Rough figures, taken from calculations and perturbed at random

When As migration by the vacancy mechanism in C (Fd-3m) (diamond-cubic, on C's site, paired with a vacancy of C, charge -1) is calculated with approximate DFT-r2SCAN (remark: r2SCAN's barrier changed by -0.77 eV from the smaller supercell to the larger, so it may not be converged in the cell's size), the 3D migration energy barrier E$_m$ is 8.54 eV.
We ran approximate DFT-HSE06 on a Mg$_{Si}$-Cu$_{i}$ pair in α-quartz silicon(IV) oxide (remark: Mg_Si–Cu_i can rearrange into a lower defect; the host may rearrange around Mg_Si(0)) and found that its complex binding energy ((Mg$_{Si}$–Cu$_{i}$)$^{••}$ formed from Mg$_{Si}^{×}$ + Cu$_{i}^{••}$, positive = bound) is 1.77 eV.